Estimated by a model fitted to DFT

molybdenite (MoS2) (P63/mmc), O at a S site next to a Se_S substitution; ML-predicted HSE06; complex binding energy for total charge 0: 0.01 eV
litharge-type SnO, Zn_Sn-Li_i pair; surrogate HSE06; binding energy (attraction positive) for Zn_Sn(0) + Li_i(+1) → Zn_Sn–Li_i(+1): 0.24 eV
zinc-blende InP, N interstitial beside substitutional Ga on the P sublattice; estimated HSE06 (remark: shallow levels aren't counted); transition level above valence band (0/-1): 0.82 eV
monoclinic ZrO2 (P21/c), nearest-neighbor pair of substitutional La on the Zr sublattice and C in place of one Zr atom; surrogate HSE06; association energy for C_Zr(-4) + La_Zr(-1) → C_Zr–La_Zr(-5): 0.02 eV